# Surrogate-model predictions for materials that may not exist (not calculations)

Crystal & Space group & Functional & Permittivity at 633 nm (ε2) \\
\hline
Hf6PdBi & Pm-3 & ML-DFT (r2SCAN) & 26.5 \\